Machine-learning estimates, not calculations

estimated r2SCAN+rVV10 gives Co2Si(101) (Pnma) on a MgI2(0001) (P-3m1) substrate (remark: this method failed a lab check: work of separation) an ideal work of separation (W_sep) of 0.49 J m-2.
estimated r2SCAN+rVV10 predicts that SrAs(10-10) (P-62m) on an InOF(101) (Fddd) substrate has an ideal work of separation (W_sep) of 1.96 J m-2.
estimated r2SCAN+rVV10 gives Pm-3m TmIn3(100) on Pnna GeAsSe(001) (remark: this method failed a lab check: work of separation) an ideal work of separation (W_sep) of 1.04 J m-2.
estimated r2SCAN+rVV10 gives Mo3Si(100) (Pm-3n) on a BAs(100) (F-43m) substrate (remark: this method failed a lab check: work of separation) an ideal work of separation (W_sep) of 3.23 J m-2.